Task: estimate the ML-DFT (r2SCAN) result for the (101) surface of tetragonal SnPt5P in No. 123.
Answer: WF 4.9 eV

Q: What does ML-HSE06 + SOC give for Si0.5625Ge0.4375/In0.6875Al0.3125P on In0.625Al0.375As(001) (remark: this method failed a lab check)?
A: The band offset VBM(first layer) − VBM(second layer) is 0.8 eV.

Q: What does ML-DFT (r2SCAN) give for W3Ba on amorphous SiO2 (remark: a learned potential made the glass)?
A: The unrelaxed work of separation is 2.0 J m-2.

Task: estimate the ML-HSE06 + SOC result for the GaAsSb (Sb content 62.5%)/In0.0625Al0.25Ga0.6875As0.4375Sb0.5625 heterojunction, strained to In0.125Al0.875As (001) (remark: this method failed a lab check).
Answer: band offset VBM(first layer) − VBM(second layer) 0.2 eV

Q: What does ML-DD-RSH-CAM give for a vacancy on the fluorine sublattice in orthorhombic TaI2F2 in No. 71 (remark: further charges may be stable)?
A: The (0/+) CTL above the VBM is 2.0 eV.

Q: What does ML-DFT (r2SCAN) give for a dilute solid solution of gallium in hexagonal Ru in No. 194?
A: The E_sol relative to the pure solute element is -0.1 eV.

Q: What does ML-DFT (r2SCAN) give for Ir alloyed with In (T = 800 K)?
A: The Gibbs free energy of grain boundary segregation is -0.8 eV.

Q: What does ML-r²SCAN with hybrid band edges give for a-Hf0.7B0.3O1.85 deposited on GaN (remark: a learned potential made the glass; this method failed a lab check)?
A: The electron injection barrier is 2.4 eV.

Q: What does ML-DFT (r2SCAN) give for orthorhombic AuNiHf2 in No. 38?
A: The ωp is 3.5 eV.

Task: estimate the ML-DFT (r2SCAN) result for orthorhombic BiB3O6.
Answer: valence-band hole effective mass 2.5 mₑ

Task: estimate the ML-DFT (r2SCAN) result for Sc4Al3Cu4Ni6Rh5 in P4/mmm.
Answer: ωp 3.2 eV

Q: What does ML-r²SCAN+rVV10 give for InGaGeF6 in P3m1?
A: The electron band mass is 0.9 mₑ.

Q: What does ML-DFT (r2SCAN) give for a neutral vacancy on the indium sublattice in orthorhombic Pd2InRh2 in No. 65 (In-rich)?
A: The defect formation enthalpy ΔHf is 2.9 eV.

Q: What does ML-DFT (r2SCAN) give for cubic GaMn5Se8 in No. 216?
A: The B0 is 64 GPa.

Q: What does ML-DFT (r2SCAN) give for the (11-20) surface of trigonal MnZnO2 in No. 156 (from the bulk band edges)?
A: The E_vac − E_VBM is 4.8 eV.

Q: What does an ML model of a dielectric-dependent hybrid + SOC give for the β-(In0.125Ga0.875)2O3/β-Al1.25In0.25Ga0.5O3 heterojunction, strained to β-Al1.5In0.5O3 (001) (remark: this method failed a lab check)?
A: The band offset CBM(second layer) − CBM(first layer) is 0.8 eV.

Q: What does ML-DFT (r2SCAN) give for monoclinic ZrY2Cs2S6 in No. 12?
A: The modulus of rigidity (G) is 21 GPa.

Task: estimate the ML-DFT (r2SCAN) result for a neutral vacancy on the oxygen sublattice in orthorhombic ZrSrO3 in No. 62 (O-rich).
Answer: defect formation enthalpy ΔHf 7.1 eV

Task: estimate the ML-DFT (r2SCAN) result for orthorhombic In2AuMg5 in No. 55.
Answer: B0 52 GPa

Task: estimate the ML-DFT (r2SCAN) result for orthorhombic IrZnY in No. 61.
Answer: estimated electronic band gap 0.0 eV

Q: What does ML-r²SCAN+rVV10 with HSE06 band edges give for a cubic C(111)/cubic PbS(100) stack?
A: The band offset VBM(film) − VBM(substrate) is -1.2 eV.

Q: What does ML-r²SCAN with HSE06 band edges give for a thulium substitutional on gadolinium in monoclinic GdBO3 in No. 11 (in the growth environment that most promotes this defect) (remark: further charges may be stable)?
A: The formation energy with the Fermi level at midgap is 0.3 eV.

Q: What does ML-DFT (r2SCAN) give for Na and Ta on each other's sites in Na2Ta5O9 in P4/mmm (charge: 0)?
A: The site-exchange energy for two neighboring atoms is 4.0 eV.

Task: estimate the ML-r²SCAN with HSE06 band edges result for Br on S's site in ZnS in P63mc (remark: further charges may be stable).
Answer: (-/0) CTL above the VBM 3.4 eV

Task: estimate the ML-r²SCAN+rVV10 with HSE06 band edges result for 1L PtS2 in contact with Cu(110) (remark: this method failed a lab check).
Answer: barrier height ΦBn 1.0 eV

Q: What does ML-r²SCAN+rVV10 give for 1L SnS in contact with Zn(10-10)?
A: The unrelaxed work of separation W_sep is 0.5 J m-2.

Task: estimate the ML-DFT (r2SCAN) result for the (100) surface of cubic La4C3 in No. 220 (from the bulk band edges).
Answer: E_vac − E_VBM 2.5 eV

Q: What does ML-r²SCAN+U give for monoclinic SnFeLaRaO6 in No. 7 (remark: without LO-TO splitting)?
A: The highest Γ-point phonon frequency is 689 1/cm.

Task: estimate the ML-r²SCAN+rVV10 with HSE06 band edges result for Al(001) on ZnWO4(010) (wolframite structure).
Answer: barrier height ΦBn 0.3 eV

Task: estimate the ML-hybrid DFT (HSE06) result for the (001) surface of orthorhombic RaSbO2Cl in No. 63 (from the bulk band edges).
Answer: E_vac − E_VBM 5.6 eV

Task: estimate the ML-r²SCAN+rVV10 with HSE06 band edges result for Nb(110) on MgF2(110) (rutile structure).
Answer: barrier height ΦBn 2.5 eV

Q: What does ML-DFT (r2SCAN) give for a neutral vacancy on the oxygen sublattice in trigonal TlGeSbO6 in No. 149 (O-rich)?
A: The defect formation enthalpy ΔHf is 2.7 eV.